Machine-learning estimates, not calculations

With ML-estimated HSE06 hybrid DFT, we obtain for a complex of cobalt in an interstitial position and interstitial oxygen (Co_i–O_i) in zincite (zinc oxide) a binding energy Eb (isolated defects minus complex) for Co_i⁺¹ + O_i⁰ -> (Co_i–O_i)⁺¹ of 0.31 eV. With estimated HSE06 hybrid DFT, we obtain for a complex of a boron-for-carbon substitution and a magnesium-for-carbon substitution (B_C–Mg_C) in 4H-silicon carbide [P63mc, no. 186] (remark: shallow levels aren't counted) a (+1/0) charge transition level above the VBM of 1.02 eV. Calculations on a complex of a hafnium-for-boron substitution and an oxygen-for-nitrogen substitution (Hf_B–O_N) in hexagonal boron nitride with ML-estimated HSE06 hybrid DFT yield a binding energy Eb (isolated defects minus complex) for Hf_B⁻¹ + O_N⁺¹ -> (Hf_B–O_N)⁰ of 3.24 eV. With ML-HSE06 hybrid DFT, we obtain for a complex of a substitutional scandium dopant and vanadium in an interstitial position in c-silicon (remark: shallow levels aren't counted) a (+1/0) charge transition level above the VBM of 0.77 eV. With ML-predicted HSE06 hybrid DFT, we obtain for Be on Zr's site next to In on Zr's site in monoclinic ZrO2 [P21/c] (remark: shallow levels aren't counted) a (0/-1) charge transition level above the VBM of 1.05 eV. Calculations on a complex of a lutetium-for-hafnium substitution and a selenium-for-oxygen substitution (Lu_Hf–Se_O) in polar orthorhombic hafnium oxide [Pca21, no. 29] with ML-predicted HSE06 hybrid DFT yield a binding energy Eb (isolated defects minus complex) for Lu_Hf⁻¹ + Se_O⁻¹ -> (Lu_Hf–Se_O)⁻² of 0.05 eV. With surrogate HSE06 hybrid DFT, we obtain for a complex of a tin-for-silicon substitution and a vacant silicon site (Sn_Si–Va_Si) in alpha-quartz silica (remark: shallow levels aren't counted) a (0/-1) charge transition level below the CBM of 4.59 eV. Calculations on a complex of a beryllium-for-gallium substitution and a sodium-for-gallium substitution (Be_Ga–Na_Ga) in beta-gallium oxide with ML-HSE06 hybrid DFT (remark: shallow levels aren't counted) yield a (-2/-3) charge transition level above the VBM of 2.32 eV. With estimated HSE06 hybrid DFT, we obtain for a complex of a manganese-for-aluminum substitution and oxygen in an interstitial position (Mn_Al–O_i) in wurtzite aluminum nitride a binding energy Eb (isolated defects minus complex) for neutral defects of 0.86 eV. With estimated HSE06 hybrid DFT, we obtain for a complex of a calcium-for-aluminum substitution and a phosphorus-for-oxygen substitution (Ca_Al–P_O) in α-alumina a binding energy Eb (isolated defects minus complex) for Ca_Al⁰ + P_O⁺⁴ -> (Ca_Al–P_O)⁺⁴ of 4.06 eV. With surrogate HSE06 hybrid DFT, we obtain for a complex of a lanthanum-for-indium substitution and a selenium-for-phosphorus substitution (La_In–Se_P) in zinc blende indium phosphide a binding energy Eb (isolated defects minus complex) for neutral defects of 0.08 eV. With ML-HSE06 hybrid DFT, we obtain for a complex of a sodium-for-indium substitution and a niobium-for-indium substitution (Na_In–Nb_In) in InGaZnO4 (IGZO) [P2/m, no. 10] (ordered mixed crystal) a binding energy Eb (isolated defects minus complex) for Fermi energy at the conduction band edge of 1.61 eV. Calculations on a complex of a silver-for-zirconium substitution and zirconium on the hafnium site (Ag_Zr–Zr_Hf) in ordered Hf0.5Zr0.5O2 [Pc, no. 7] (ordered mixed crystal) with ML-estimated HSE06 hybrid DFT yield a binding energy Eb (isolated defects minus complex) for Fermi energy at the conduction band edge of -0.17 eV. With ML-r2SCAN meta-GGA, we obtain for diffusion of the Nb_Mo-Va_Mo complex in bcc molybdenum [Im-3m, no. 229] a migration barrier of 1.49 eV. Calculations on fluorine interstitial migration in wurtzite gallium nitride [P63mc, no. 186] (q = +1) with ML-estimated HSE06 hybrid DFT yield a migration barrier of 2.16 eV. Calculations on a complex of a copper-for-gallium substitution and an yttrium-for-gallium substitution (Cu_Ga–Y_Ga) in zinc blende gallium arsenide [F-43m, no. 216] with ML-estimated HSE06 hybrid DFT yield a binding energy Eb (isolated defects minus complex) for Cu_Ga⁻² + Y_Ga⁰ -> (Cu_Ga–Y_Ga)⁻² of 0.08 eV. Calculations on a complex of a substitutional tin dopant and carbon in an interstitial position (Sn_Ge–C_i) in diamond-cubic germanium [Fd-3m, no. 227] with ML-predicted HSE06 hybrid DFT (remark: shallow levels aren't counted) yield a (0/-1) charge transition level below the CBM of 0.03 eV. With ML-predicted HSE06 hybrid DFT, we obtain for a complex of a substitutional arsenic dopant and a substitutional bismuth dopant (As_C–Bi_C) in diamond (carbon) (remark: shallow levels aren't counted) a (+1/0) charge transition level above the VBM of 1.95 eV. With surrogate HSE06 hybrid DFT, we obtain for a complex of a beryllium-for-molybdenum substitution and sodium in an interstitial position (Be_Mo–Na_i) in molybdenite (molybdenum disulfide) [P63/mmc, no. 194] (remark: shallow levels aren't counted) a (-1/-2) charge transition level above the VBM of 0.73 eV. With surrogate r2SCAN meta-GGA, we obtain for iron interstitial migration in rutile germanium dioxide [P42/mnm, no. 136] (q = 0) a migration barrier of 0.42 eV.